These calculated values have been blurred a little, so none is exact

1. monoclinic hafnium dioxide (space group P2₁/c), Al-for-Hf substitution neighboring a N-for-O substitution (AlHf–NO): approximate HSE06 binding energy (positive if they attract) (Al_Hf(-1) + N_O(+4) → Al_Hf–N_O(+3)) 3.52 eV